Machine-learning estimates, not calculations

| Formula | Method | Remark | Result |
|---|---|---|---|
| CoAl (110)/Ti-terminated CaTiO3 (010) interface | ML-predicted r2SCAN+rVV10 | this method failed a lab check: a work of adhesion's change between two substrates | reversible work per unit area to separate the interface into two free surfaces 1.56 J/m^2 |
| TiIr3 (100) on top of TiB (001) | ML-predicted r2SCAN+rVV10 | - | work per unit area to separate the interface into two free surfaces 5.62 J/m^2 |
| KYS2 (10-14) on top of CuAlTe2 (110) | ML-predicted r2SCAN+rVV10 | - | work per unit area to separate the interface into two free surfaces 0.5 J/m^2 |
| Fm-3m Pd(110) on P4mm BaTiO3(100) | ML-predicted r2SCAN+rVV10 | this method failed a lab check: work of separation | work per unit area to separate the interface into two free surfaces 1.76 J/m^2 |
| Fm-3m Ir(110) on Cmcm YSi(111) | ML-predicted r2SCAN+rVV10 | - | work per unit area to separate the interface into two free surfaces 4.36 J/m^2 |
| YZn (100) on top of TaB (010) | ML-predicted r2SCAN+rVV10 | - | work per unit area to separate the interface into two free surfaces 4.01 J/m^2 |
| Rb2PtS2 (011) on top of HfS2 (0001) | ML-predicted r2SCAN+rVV10 | - | work per unit area to separate the interface into two free surfaces 0.44 J/m^2 |
| PtSn (10-10) on top of Pt (110) | ML-predicted r2SCAN+rVV10 | - | work per unit area to separate the interface into two free surfaces 3.57 J/m^2 |
| MgCu2 (100) on top of BaCl2 (100) | ML-predicted r2SCAN+rVV10 | this method failed a lab check: work of separation | work per unit area to separate the interface into two free surfaces 0.59 J/m^2 |
| AgAuF4 (110) on top of ZnGeP2 (110) | ML-predicted r2SCAN+rVV10 | - | work per unit area to separate the interface into two free surfaces 1.18 J/m^2 |
| NdZn (100) on top of t-HfO2 (101) | ML-predicted r2SCAN+rVV10 | this method failed a lab check: work of separation | work per unit area to separate the interface into two free surfaces 1.55 J/m^2 |
| HfN (100) on top of YCuS2 (100) | ML-predicted r2SCAN+rVV10 | this method failed a lab check: work of separation | work per unit area to separate the interface into two free surfaces 1.07 J/m^2 |
| Pm-3m ScRh3(110) on Fd-3m La2Zr2O7(110) | ML-predicted r2SCAN+rVV10 | this method failed a lab check: work of separation | work per unit area to separate the interface into two free surfaces 1.43 J/m^2 |
| Pm-3m ZrIr3(100) on P21/c MoO2(010) | ML-predicted r2SCAN+rVV10 | - | work per unit area to separate the interface into two free surfaces 2.75 J/m^2 |
| P63/mmc Os(0001) on P4/mmm FePt(101) | ML-predicted r2SCAN+rVV10 | - | work per unit area to separate the interface into two free surfaces 5.2 J/m^2 |
| Y2C3 (100) on top of BaSnO3 (100) | ML-predicted r2SCAN+rVV10 | this method failed a lab check: work of separation | work per unit area to separate the interface into two free surfaces 3.12 J/m^2 |
| Hf(0001) on Nb2C(01−12) (anti-CdI2 structure) | ML-predicted r2SCAN+rVV10 | this method has passed no lab check, and failed one on pairs that react | reversible work per unit area to separate the interface into two free surfaces 3.77 J/m^2 |
| Pd2Si (0001) on top of Mo3B2 (110) | ML-predicted r2SCAN+rVV10 | - | work per unit area to separate the interface into two free surfaces 4 J/m^2 |
| Li2ZrF6 (10-10) on top of HfS2 (0001) | ML-predicted r2SCAN+rVV10 | - | work per unit area to separate the interface into two free surfaces 0.22 J/m^2 |
| Ni3S2 (10-11) on top of Sr2Sn (001) | ML-predicted r2SCAN+rVV10 | this method failed a lab check: work of separation | work per unit area to separate the interface into two free surfaces 1.32 J/m^2 |
| Nb5Se4 (100) on top of Nb5N6 (10-10) | ML-predicted r2SCAN+rVV10 | - | work per unit area to separate the interface into two free surfaces 1.37 J/m^2 |
| Nb(110) on AlPO4(10−12) (berlinite structure) | ML-predicted r2SCAN+rVV10 | this method failed a lab check: a work of adhesion's change between two substrates | reversible work per unit area to separate the interface into two free surfaces 1.97 J/m^2 |
| CaZrO3 (010) on top of NaCl (100) | ML-predicted r2SCAN+rVV10 | - | work per unit area to separate the interface into two free surfaces 1.12 J/m^2 |
| Cs2PtC2 (10-10) on top of AlN (11-20) | ML-predicted r2SCAN+rVV10 | - | work per unit area to separate the interface into two free surfaces 0.61 J/m^2 |
| Cu3NbSe4 (110) on top of Li2Te (110) | ML-predicted r2SCAN+rVV10 | - | work per unit area to separate the interface into two free surfaces 0.63 J/m^2 |
| Ta5B6 (010) on top of ErSb (100) | ML-predicted r2SCAN+rVV10 | - | work per unit area to separate the interface into two free surfaces 2.26 J/m^2 |
| Co2MnGe (111) on top of NiB (010) | ML-predicted r2SCAN+rVV10 | - | work per unit area to separate the interface into two free surfaces 4.01 J/m^2 |
| Ga (001) on top of CrO2 (100) | ML-predicted r2SCAN+rVV10 | - | work per unit area to separate the interface into two free surfaces 1.35 J/m^2 |
| R-3m PdCoO2(0001) on R-3m RbLaS2(10-14) | ML-predicted r2SCAN+rVV10 | this method failed a lab check: work of separation | work per unit area to separate the interface into two free surfaces 1.92 J/m^2 |
| Cmcm ZrSi(010) on P-1 Nb2Se9(001) | ML-predicted r2SCAN+rVV10 | this method failed a lab check: work of separation | work per unit area to separate the interface into two free surfaces 0.91 J/m^2 |
| Ni (100) on top of TaON (100) | ML-predicted r2SCAN+rVV10 | this method failed a lab check: work of separation | work per unit area to separate the interface into two free surfaces 1.69 J/m^2 |
| R-3m RbLaO2(0001) on Pmn21 AgCu2PS4(010) | ML-predicted r2SCAN+rVV10 | - | work per unit area to separate the interface into two free surfaces 0.3 J/m^2 |